# Output of a DFT surrogate (not simulated directly)

tungsten (space group Im-3m), Ga as a dilute alloying solute by ML-r2SCAN => enthalpy of dissolution of the solute from its elemental form 0.75 eV
iridium (space group Fm-3m), Mg as a dilute alloying solute by ML-r2SCAN => enthalpy of dissolution of the solute from its elemental form -0.77 eV
aluminum (space group P63/mmc), Hf as a dilute alloying solute by ML-r2SCAN => enthalpy of dissolution of the solute from its elemental form -1.00 eV
nickel (space group P63/mmc), Pt as a dilute alloying solute by ML-r2SCAN => enthalpy of dissolution of the solute from its elemental form -0.14 eV
beta-titanium, Ru as a dilute alloying solute by ML-r2SCAN => enthalpy of dissolution of the solute from its elemental form -1.13 eV
Rh (space group P63/mmc), dilute Ca solute by ML-r2SCAN => enthalpy of dissolution of the solute from its elemental form 0.39 eV